About these data: all values are estimated by a machine-learned model of the named method and are neither calculated nor measured. Some random noise has been added.

Within estimated r2SCAN, the segregation energy (negative when the best interface site is more stable than a site inside the semiconductor) for an interface between ZrNi2Ga and SiGe(001) containing N on the Si sublattice (remark: an idealized interface) comes to -2.7 eV.
The estimated r2SCAN prediction for the segregation energy (energy change on moving the dopant from inside the semiconductor to its most stable interface site) of the Bi_Si substitutional defect at the buried interface of PdSi-covered Si(110) (remark: an idealized interface) is -0.9 eV.
If estimated r2SCAN is used for the Pd_i defect at the interface that Si(001) forms with TiPdGe (relaxed from COD 8102974) (remark: an idealized interface), the resulting interface segregation energy (referenced to the dopant inside the semiconductor, negative if the best interface site attracts it) is about -1.7 eV.
With estimated r2SCAN, the segregation energy (best interface site versus semiconductor bulk, negative values favour pile-up) for the TaRh3/Si(110) interface with the P_Si substitutional defect (remark: an idealized interface) is about -0.8 eV.
The entry for the NbO/Ge(111) heterointerface hosting the Cl_i defect (remark: an idealized interface) records the estimated r2SCAN best-site segregation energy (interface minus semiconductor interior) as about -3.6 eV.
What does estimated r2SCAN give for the best-site segregation energy of the Ti5Ge3/Ge(001) heterointerface hosting the Cr_i defect (remark: an idealized interface)? -2.5 eV.
Estimated r2SCAN | W at an interstitial site at the plane of contact between Cr3Ge (A15) and Ge(111) (remark: an idealized interface) | interface segregation energy (referenced to the dopant inside the semiconductor, negative if the best interface site attracts it) | about -3.32 eV
What does estimated r2SCAN give for the dopant segregation energy (best interface site relative to the semiconductor interior, negative if the interface is preferred) of a substitutional N atom at the interface between VRh3 and SiGe(001) (remark: an idealized interface)? -1.4 eV.
The entry for V3Sn (relaxed from COD 1540204) on Si(110) with one Be atom in place of a host Si atom at the interface (remark: an idealized interface) records the estimated r2SCAN interface segregation energy (referenced to the dopant inside the semiconductor, negative if the best interface site attracts it) as -1.9 eV.
Estimated r2SCAN puts the segregation energy for ScGe on Si(110) with the Be-on-Si substitution at the interface (remark: an idealized interface) at -1.9 eV.
If estimated r2SCAN is used for the Pd interstitial at the interface between IrGa and Si(111) (remark: an idealized interface), the resulting segregation energy (best interface site versus semiconductor bulk, negative values favour pile-up) is about -1.2 eV.
The estimated r2SCAN data give the minimum segregation energy (interface minus semiconductor interior, at the most favourable site) for interstitial Mn located at the Si(001)/amorphous Nb2O5 boundary (remark: an idealized interface; a learned potential made the glass) as about -0.73 eV.
Estimated energy of segregation (dopant at the optimal interface site minus dopant in the semiconductor) for the Sc5Si3 (Mn5Si3 type)/Si(111) heterointerface hosting an extra Ru atom between lattice sites (remark: an idealized interface) (estimated r2SCAN): -3.1 eV.
Next is Ni at an interstitial site placed at the Hf3Si2-on-Si(111) interface (remark: an idealized interface), where estimated r2SCAN puts the segregation energy at -1.49 eV.
When Ti at an interstitial site at the Sn/Si(001) interface (remark: an idealized interface) is treated with estimated r2SCAN, the segregation energy (final minus initial energy as the dopant leaves the semiconductor interior for the best interface site) is -1.2 eV.
If estimated r2SCAN is used for the Sn-on-Si substitution at the Yb/Si(111) interface (remark: an idealized interface), the resulting dopant segregation energy is about -0.1 eV.
Property: interfacial segregation energy (energy at the preferred interface site, taking the semiconductor interior as zero); system: Ta at an interstitial site at the interface of Yb on Ge(111) (remark: an idealized interface); estimated r2SCAN value: -2.03 eV.
